Estimates from a network trained on simulations for possibly hypothetical materials (not simulated directly)

[ML-r2SCAN+rVV10] cubic dititanium carbide (100)/cubic copper(I) iodide (110) stack (remark: this method failed a lab check): interface separation energy = 1.38 J/m²